# Learned estimates of DFT results (not simulated directly)

Compound & Symmetry & Theory & Predicted bandgap [eV] \\
\hline
K$_{20}$Ba$_{3}$MoI$_{8}$O$_{11}$ & No. 81 & ML-HSE & 1.98 \\
Ti$_{2}$NbVO$_{8}$ & No. 215 & ML-HSE & 2.25 \\
CsAgYCl$_{5}$ & No. 15 & ML-HSE & 4.91 \\
Ca$_{3}$Sn$_{2}$Se$_{20}$ & No. 122 & ML-HSE & 1.86 \\
Cu$_{2}$SnSeS$_{2}$ & No. 36 & ML-HSE & 0.68 \\
La2O3 & P63mc & ML-DD-r2SCANH with spin-orbit coupling & 5.84 \\
ordered BaTe$_{0.5}$S$_{0.5}$ & No. 123 & ML-DD-r2SCANH with spin-orbit coupling & 2.85 \\
Ba$_{2}$SrUO$_{6}$ & No. 225 & ML-HSE & 4.18 \\
RhNHF & P21 & ML-HSE06+D3 & 2.02 \\
SrCeB$_{2}$S$_{6}$ & No. 3 & ML-HSE & 1.62 \\
IrZr$_{6}$Si$_{16}$TcO$_{48}$ & No. 12 & ML-PBE0 & 3.72 \\
Y8C3OSe4 & R-3m & ML-HSE & 0.00 \\
GaTaO$_{4}$ & No. 18 & ML-HSE & 4.91 \\
Re$_{2}$MoO$_{4}$S$_{2}$ & No. 160 & ML-HSE06+D3 & 1.66 \\
Li6La3Y3As2O20 & P-1 & ML-HSE & 5.38 \\
Ba16Zr3Ti12MoO48 & Cm & ML-G0W0 with spin-orbit coupling & 1.71 \\